Properties predicted by machine learning (not simulated directly)

formula  symmetry  system  method  remark  transition level above valence band (+1/0) [eV]
monoclinic Be3Cd3Mg2Se8  Cm  Br at the Se position  ML-r²SCAN with HSE06 band edges  further charges may be stable  2.77
monoclinic potassium hexaiodotellurate  P21/c  Ba at the K position  ML-r²SCAN+rVV10 with HSE06 band edges  further charges may be stable  1.55
rhombohedral ordered Mg0.5Zn0.5Se  R3m  Li at the Mg position  ML-DD-RSH-CAM  further charges may be stable  0.38
orthorhombic BeCaTe2  Pmn21  Ca-on-Te antisite  ML-HSE06  further charges may be stable  1.46